Surrogate-model predictions

| formula | symmetry | system | theory | neutral complex dissociation energy [eV] |
|---|---|---|---|---|
| diamond-cubic Ge | Fd-3m | one K atom in an interstitial position paired with interstitial Ge at nearest-neighbour distance | ML-HSE06 | 0.46 |